Rough figures, taken from calculations and perturbed at random

| compound | space group | case | theory | remark | result |
|---|---|---|---|---|---|
| monoclinic HfO2 | P21/c | Si_Hf substitutional defect immediately neighbouring Sc substituting for Hf | approximate HSE06 | - | position of the -1/-2 level above the VBM 5.55 eV |
| β-Ga2O3 | - | Li on Ga's site next to Ti on Ga's site | approximate HSE06 | - | ε(0/-1) − E_V 0.92 eV |
| α-quartz SiO2 | - | Mg at a site normally held by Si and Mg at a site normally held by Si on neighbouring sites | approximate HSE06 | Mg_Si–Mg_Si(-3) may not be converged; Mg_Si–Mg_Si(-4) may not be converged; Mg_Si–Mg_Si can rearrange into a lower defect | -3/-4 level, VBM-referenced 5.09 eV |
| HfZrO4 | Pc | W_Hf-V_Zr complex, an ordered alloy | approximate HSE06 | a level of W_Hf–v_Zr may be missing | transition level for -3/-4 relative to the VBM 4.35 eV |
| 4H-SiC | - | single S atom replacing C as a nearest neighbour of an extra N atom between lattice sites | approximate HSE06 | - | position of the +1/-1 level above the VBM 3.18 eV |
| InGaZnO4 | P2/m | Hf at a site normally held by In with the O_i defect as its nearest neighbour, an ordered alloy | approximate HSE06 | - | ε(+1/-1) referenced to the valence band edge 2.2 eV |
| β-Si3N4 | - | nearest-neighbour pair of Ge on the Si sublattice and substitutional Hf on the Si site | approximate HSE06 | - | 0/-2 thermodynamic level (from VBM) 3.97 eV |
| hexagonal La2O3 | - | missing O atom beside substitutional Si on the La sublattice | approximate HSE06 | - | ε(-1/-2) referenced to the valence band edge 4.76 eV |
| cubic In2O3 | - | F on the O sublattice immediately neighbouring C on the O sublattice | approximate HSE06 | - | ε(+3/+1) − E_V 1.87 eV |
| C | Fd-3m | C_i defect as a nearest neighbour of Sn on the C sublattice | approximate HSE06 | Sn_C–C_i(+1) may not be converged; Sn_C–C_i(0) may not be converged | +1/0 charge-state transition energy above the VBM 1.34 eV |
| w-AlN | - | Ga_Al substitution beside Ca substituting for Al | approximate HSE06 | - | 0/-1 charge-state transition energy above the VBM 0.47 eV |
| wurtzite GaN | - | Fe on Ga's site next to P on N's site | approximate HSE06 | - | ε(0/-1) − E_V 2.36 eV |